Machine-learning estimates, not calculations

film of monoclinic TaSb2(10-1) on fcc Pt(100) by surrogate r²SCAN+rVV10 → work of separation W_sep 2.92 J m⁻²
film of monoclinic Gd3BiO3(001) on hexagonal MoSe2(0001) by surrogate r²SCAN+rVV10 → work of separation W_sep 0.66 J m⁻²
film of orthorhombic Si2N2O(100) on SnSe(100) (Pnma) by surrogate r²SCAN+rVV10 → work of separation W_sep 1.6 J m⁻²
film of orthorhombic Ti6Ge5(011) on rhombohedral RbLaO2(0001) by surrogate r²SCAN+rVV10 (remark: this method failed a lab check: work of separation) → work of separation W_sep 0.39 J m⁻²
Pnma MgB4(100) on P3121 Se(10-10) by surrogate r²SCAN+rVV10 → work of separation W_sep 0.95 J m⁻²
Pnma SrV2O6(001) on P63/mmc MoTe2(0001) by surrogate r²SCAN+rVV10 → work of separation W_sep 0.28 J m⁻²
Zr(0001) on TiC(110) (rock salt structure) by surrogate r²SCAN+rVV10 (remark: this method has passed no lab check, and failed one on pairs that react) → work of separation W_sep 4.97 J m⁻²
film of CsCl-type ThTe(110) on cubic LaN(100) by surrogate r²SCAN+rVV10 (remark: this method failed a lab check: work of separation) → work of separation W_sep 1.68 J m⁻²